Predictions of a model fitted to DFT for known or invented materials (not first-principles results):

We ran ML-r²SCAN on neutral V(O) in La2Zn2O5 (C2/c, no. 15) (O-rich) and found that its defect formation energy is 4.44 eV.

When La0.57Lu0.43O1.5 glass is calculated with ML-r2SCAN+rVV10 (remark: a learned potential made the glass), the Young's modulus is 89 GPa.

We ran ML-r2SCAN with hybrid band edges on amorphous Nb0.8La0.2O2.4 on a GaN substrate (remark: a learned potential made the glass; this method failed a lab check) and found that its electron barrier is 1.06 eV.

When a neutral O vacancy in Bi2O3 (Pccn) (O-rich) is calculated with ML-r²SCAN, the defect formation energy is 3.27 eV.